Surrogate-model predictions

Fe(110) on top of WC-terminated ζ-Fe2N-type W2C(110) was studied in ML-estimated r2SCAN+rVV10 (remark: this method has passed no lab check, and failed one on pairs that react), where its interfacial work of separation equals 4.4 J m⁻².
a Li(110)/BaAgP(0001) junction was studied in ML-estimated r2SCAN+rVV10 (remark: this method failed a lab check: work of separation), where its interfacial work of separation equals 0.8 J m⁻².
Within ML-estimated r2SCAN+rVV10, a Pd4S(110)/SrMg2Sb2(10-11) junction (remark: this method failed a lab check: work of separation) is found to have an interfacial work of separation of 2.1 J m⁻².
Within ML-estimated r2SCAN+rVV10, P63mc ZnO(10-10) on R-3m RbDyO2(10-11) is found to have an interfacial work of separation of 0.7 J m⁻².
Within ML-estimated r2SCAN+rVV10, F-43m TiNiSn(110) on P-4m2 AlInAs2(100) [zincblende (110)] is found to have an interfacial work of separation of 2.5 J m⁻².
Cmcm HfSi2(010) on Fm-3m BaTe(100) was studied in ML-estimated r2SCAN+rVV10 (remark: this method failed a lab check: work of separation), where its interfacial work of separation equals 1 J m⁻².
a WC(11-20)/TaP(101) junction was studied in ML-estimated r2SCAN+rVV10, where its interfacial work of separation equals 3.8 J m⁻².